{"formula": "GaSe", "sg": "R3m", "case": "N on Se's site, in the growth that favours it most", "xc": "ML-r²SCAN+rVV10 with HSE06 band edges", "remark": "further charges may be stable", "formation energy with Fermi level at valence band top (charge -1) [eV]": 2.37}
{"formula": "La9Ba6GeAs5O7", "sg": "P4/n", "xc": "ML-r²SCAN+rVV10", "cohesive energy [eV/atom]": 5.59}